Estimates, from a fitted model

Columns: ML-estimated polycrystalline shear modulus [GPa]; ML-estimated Youngs modulus [GPa]; ML-estimated Debye temperature θ_D [kelvin]; ML-estimated formation energy [eV/atom]
Nb₂Cu (space group P6₃/mmc) | 60, 169, 336, 0.01
SrHo₂Bi₂O₇ | 44, 110, 307, -2.64
YSi₃ | 53, 134, 468, -0.43
SrSe₀.₉₂S₀.₀₈ | 30, 72, 264, -2.34
Be2SnGeAs4 | 48, 115, 373, -0.20
Nd2SrFe2O7 | 74, 189, 450, -2.89
Zn₃Fe₂Si₃O₁₂ | 76, 200, 629, -2.41
Ti0.68Ga0.32 | 64, 165, 430, -0.40